Surrogate-model predictions

compound, case, method, fixed-charge binding energy for Li_i(+1) + N_i(+1) → Li_i–N_i(+2) [eV]
monoclinic HfO2, interstitial Li atom adjacent to one N atom in an interstitial position, surrogate HSE06, 0.04